Machine-learning estimates, not calculations

Task: estimate the ML-estimated r2SCAN+rVV10 result for I4/mcm Mo5Ge3(101) on an I4/m Nb5Te4(110) substrate.
Answer: interface separation energy 1.9 J/m²

Q: What does ML-estimated r2SCAN+rVV10 give for P6/mmm ThIr5(10-10) on Pmmn Cu3Al(001)?
A: The interface separation energy is 4.3 J/m².

Task: estimate the ML-estimated r2SCAN+rVV10 result for Fm-3m ThGe(100) on Fm-3m Au(110).
Answer: interface separation energy 2.7 J/m²

Task: estimate the ML-estimated r2SCAN+rVV10 result for Cmmm CdUO4(010) on C2/c SrSiO3(11-1).
Answer: interface separation energy 0.9 J/m²

Task: estimate the ML-estimated r2SCAN+rVV10 result for P6/mmm YSi2(10-10) on Pm-3m TlCl(100) (remark: this method failed a lab check: work of separation).
Answer: interface separation energy 0.3 J/m²

Q: What does ML-estimated r2SCAN+rVV10 give for Y2Si2O7(110) with a CuAu(101) overlayer (remark: this method failed a lab check: a work of adhesion's change between two substrates)?
A: The work of interfacial separation per unit area is 0.9 J/m².

Q: What does ML-estimated r2SCAN+rVV10 give for Fm-3m LaBi(100) on a P-3m1 NiTe2(0001) substrate?
A: The interface separation energy is 0.8 J/m².

Q: What does ML-estimated r2SCAN+rVV10 give for Fm-3m Co(111) on Pm-3m NbO(100)?
A: The interface separation energy is 4.4 J/m².

Task: estimate the ML-estimated r2SCAN+rVV10 result for Pm-3m ThRh3(110) on P63/mmc Ti2GaN(0001).
Answer: interface separation energy 5.3 J/m²

Q: What does ML-estimated r2SCAN+rVV10 give for C2/m Ni3Sn4(20-1) on a Fm-3m PtIn2(111) substrate?
A: The interface separation energy is 1.6 J/m².

Q: What does ML-estimated r2SCAN+rVV10 give for Fm-3m HoTe(100) on P4/mmm NbIr(101)?
A: The interface separation energy is 2.3 J/m².

Q: What does ML-estimated r2SCAN+rVV10 give for F-43m GaN(110) on a Cmce BaSiN2(010) substrate?
A: The interface separation energy is 0.8 J/m².

Task: estimate the ML-estimated r2SCAN+rVV10 result for Pnma FeB(001) on a R32 Ni3Se2(01-12) substrate.
Answer: interface separation energy 1.9 J/m²

Task: estimate the ML-estimated r2SCAN+rVV10 result for Pm-3m VIr3(110) on R-3m CaCN2(01-12) (remark: this method failed a lab check: work of separation).
Answer: interface separation energy 1.7 J/m²

Q: What does ML-estimated r2SCAN+rVV10 give for P63/mmc Ti2GaN(0001) on an Im-3m Fe(111) substrate?
A: The interface separation energy is 4.5 J/m².

Task: estimate the ML-estimated r2SCAN+rVV10 result for P63/mcm Ti5Si3(0001) on Fm-3m Pd(111).
Answer: interface separation energy 4.7 J/m²

Task: estimate the ML-estimated r2SCAN+rVV10 result for Re(0001) on Y2SiO5(001) (X2 oxyorthosilicate structure) (remark: this method failed a lab check: a work of adhesion's change between two substrates).
Answer: work of interfacial separation per unit area 1.1 J/m²

Task: estimate the ML-estimated r2SCAN+rVV10 result for P21/c Pd7Se2(001) on an I-42d MgGeP2(100) substrate (remark: this method failed a lab check: work of separation).
Answer: interface separation energy 2.4 J/m²

Q: What does ML-estimated r2SCAN+rVV10 give for P6/mmm ThNi2(0001) on a Fddd Sc2Te3(001) substrate (remark: this method failed a lab check: work of separation)?
A: The interface separation energy is 1.8 J/m².

Task: estimate the ML-estimated r2SCAN+rVV10 result for R-3m KPrS2(0001) on a C2/c Bi2Se3O10(100) substrate.
Answer: interface separation energy 0.6 J/m²

Task: estimate the ML-estimated r2SCAN+rVV10 result for Pm-3m MgAu(111) on a Fd-3m Ge(111) substrate (remark: this method failed a lab check: work of separation).
Answer: interface separation energy 1.7 J/m²

Task: estimate the ML-estimated r2SCAN+rVV10 result for Im-3m K(110) on P4/mbm RbAlF4(001) (remark: this method failed a lab check: work of separation).
Answer: interface separation energy 0.3 J/m²

Task: estimate the ML-estimated r2SCAN+rVV10 result for R-3m Sb(0001) on P63/mmc AuSn(0001).
Answer: interface separation energy 1.2 J/m²

Q: What does ML-estimated r2SCAN+rVV10 give for Pnma TcP3(100) on a R-3 MgPdF6(01-12) substrate?
A: The interface separation energy is 1.2 J/m².

Task: estimate the ML-estimated r2SCAN+rVV10 result for R-3m Th3N4(0001) on a P-3m1 Nd2O3(0001) substrate.
Answer: interface separation energy 2.3 J/m²

Q: What does ML-estimated r2SCAN+rVV10 give for Pm-3m LaCd(111) on a Fd-3m Ge(100) substrate (remark: this method failed a lab check: work of separation)?
A: The interface separation energy is 2.7 J/m².

Q: What does ML-estimated r2SCAN+rVV10 give for Pm-3m SrMg(110) on a Fm-3m VN(100) substrate?
A: The interface separation energy is 1.4 J/m².

Task: estimate the ML-estimated r2SCAN+rVV10 result for I4/mmm TiAl3(101) on an Im-3m Nb(110) substrate.
Answer: interface separation energy 3.6 J/m²

Q: What does ML-estimated r2SCAN+rVV10 give for P63/mmc Ta3AlC2(0001) on Fm-3m K2S(111) (remark: this method failed a lab check: work of separation)?
A: The interface separation energy is 0.7 J/m².

Task: estimate the ML-estimated r2SCAN+rVV10 result for Im-3m Ta(110) on a P63/mmc Mo2GaC(0001) substrate.
Answer: interface separation energy 6.1 J/m²

Task: estimate the ML-estimated r2SCAN+rVV10 result for Fm-3m ErSb(100) on a Fm-3m PbSe(100) substrate (remark: this method failed a lab check: work of separation).
Answer: interface separation energy 1.1 J/m²

Q: What does ML-estimated r2SCAN+rVV10 give for Fm-3m DyH2(111) on a Fm-3m Rh(111) substrate?
A: The interface separation energy is 3.3 J/m².